Surrogate-model predictions

m-HfO2, N interstitial adjacent to Hf-site La / estimated HSE06 (remark: shallow levels aren't counted) / transition level above valence band (+2/+1): 1.24 eV
zinc-blende ZnS [F-43m], Ge on Zn's site next to Zn on S's site / ML-HSE06 / binding energy (positive if they attract) (Ge_Zn(0) + Zn_S(-1) → Ge_Zn–Zn_S(-1)): 1.89 eV